rhombohedral Y2C(0001)/chalcopyrite AgAlTe2(110) interface by ML-r2SCAN+rVV10 (remark: this method failed a lab check) → work per unit area to separate the interface into two free surfaces 1.83 J/m²
Mg2ZrIn3 (space group Cmmm), (010) surface by ML-r2SCAN → surface energy 0.84 J/m²
Cu3In2Zr (space group R-3m, #166) by ML-r2SCAN → shear modulus 50 GPa
KNaO (space group I4/mmm, #139), V_{K}[0] center, K-rich limit by ML-r2SCAN → defect formation energy 2.30 eV
NbNi3 on Ga2AsP(110) by ML-r2SCAN with HSE06 band edges (remark: this method failed a lab check) → electron injection barrier 1.02 eV
AlVO4 (space group C2/m), (001) surface by ML-RPBE → H adsorption energy (RPBE) -0.40 eV
MnSe3O9 (space group Cc) by ML-r2SCAN+U → shear modulus 13.3 GPa
La4ScTe7 (space group Cm, #8) by ML-r2SCAN → ρ(300 K) 118 μΩ·cm
cubic BP(110)/bcc W(110) interface by ML-r2SCAN+rVV10 (remark: this method failed a lab check) → work per unit area to separate the interface into two free surfaces 4.11 J/m²
PPdY (space group P6_3/mmc, #194) by ML-r2SCAN → bulk modulus B 123 GPa
Rb3KMg2H8 (space group P-3m1) by ML-r2SCAN (remark: without LO-TO splitting) → top zone-centre optical mode 1463 cm^-1
amorphous Nb12.8La9.2Hf5.6Si5.2O67.3 by ML-r2SCAN with HSE06's shift (remark: a learned potential made the glass; this method failed a lab check) → predicted Tauc band gap 4.57 eV
Sb3SeV2 (011) surface (space group Pnnm, #58) by ML-r2SCAN+rVV10 → surface energy 0.88 J/m²
Al6Cd4O12Se (space group Pbca, #61) by ML-r2SCAN → shear modulus 40.9 GPa
Ba2PtSr2 (131) surface (space group C2/m, #12) by ML-r2SCAN → energy of hydrogen adsorption with the regularized-restored SCAN (r²SCAN) functional -0.66 eV
RuGa on F-terminated diamond(110) by ML-r2SCAN with HSE06 band edges (remark: this method failed a lab check) → electron injection barrier 0.97 eV
LaO4V (space group Cmcm, #63) by ML-r2SCAN → predicted VBM–CBM gap 3.85 eV
amorphous Al23.6Sc8.5Ge6.6O61.3 by ML-HSE06 (remark: a learned potential made the glass) → predicted energy gap including band tails 5.13 eV
GaAs0.3125Sb0.6875/AlAs0.3125Sb0.6875 on In0.5Ga0.5As(001) by ML-HSE06 + SOC (remark: this method failed a lab check) → valence band offset of GaAs0.3125Sb0.6875 with respect to AlAs0.3125Sb0.6875 0.44 eV
Ba2CuInS4 (space group P21/m), In on Ba's site, in the growth that favours it most by ML-r2SCAN+rVV10 with HSE06 band edges (remark: further charges may be stable) → formation energy ΔEf with the Fermi level at the center of the bandgap 1.15 eV
Pb2Se5 (space group P1, #1), N_{i} center by an ML model of the study of a defect (r2SCAN+rVV10, against HSE06's band edges) (remark: further charges may be stable) → defect formation energy at mid-gap under the most favorable growth conditions 2.58 eV
F6InMgMo (space group P-31c, #163) by ML-r2SCAN+U → average electron effective mass 1.01 m_e
CaPrRh3Si2Zn15 (space group P2_1/m, #11) by ML-r2SCAN → plasma frequency ωp 3.24 eV
amorphous CoPdIr (atomic ratio Co:Pd:Ir = 68:27:5) by ML-r2SCAN (remark: a learned potential made the glass) → ΔEf 0.14 eV atom⁻¹
NiSi2(111)/monolayer InSe junction by ML-r2SCAN+rVV10 with HSE06 band edges (remark: this method failed a lab check) → electron injection barrier 0.48 eV
crystalline ReRu gate on amorphous HfO2 by ML-r2SCAN (remark: a learned potential made the glass; this method failed a lab check) → effective metal work function 4.43 eV
La2Nd3O18Sc4Y3 (space group P1, #1) by ML-HSE06 (remark: 4f levels left out) → predicted VBM–CBM gap 6.02 eV
cubic RbAu(110)/tetragonal HgCdTe2(100) [zincblende (110)] interface by ML-r2SCAN+rVV10 (remark: this method failed a lab check) → work per unit area to separate the interface into two free surfaces 0.65 J/m²
Fe(100)/monolayer PtSe2 junction by ML-r2SCAN+rVV10 → unrelaxed separation energy per unit area 2.42 J/m²
Au3Hf4K5O12 (space group C2/m, #12), at a temperature of 300 K by ML-r2SCAN → isotopically pure lattice thermal conductivity 3.10 W/m-K
Ba4In2Se5Te2 (space group P4/mbm, #127), Mg_{In} center by ML-r2SCAN+rVV10 with HSE06 band edges (remark: further charges may be stable) → (0/-1) CTL above the VBM 0.37 eV
amorphous Si–Sr–La–O–N (18.5 at.% Si, 17.6 at.% Sr, 7.9 at.% La, 35.3 at.% O and 20.7 at.% N) by ML-r2SCAN (remark: a learned potential made the glass) → formation energy E_f -2.48 eV atom⁻¹